Q: What does ML-r2SCAN+rVV10 give for amorphous InSbTeSe (atomic ratio In:Sb:Te:Se = 12:11:70:7) (remark: a learned potential made the glass)?
A: The Young's modulus (Y) is 21.6 GPa.

Q: What does ML-DFT (r2SCAN) give for amorphous ZrCuNiTa (atomic ratio Zr:Cu:Ni:Ta = 50:22:20:8) (remark: a learned potential made the glass; the modulus is about 15% above a fully relaxed glass's)?
A: The Young's modulus (Y) is 80 GPa.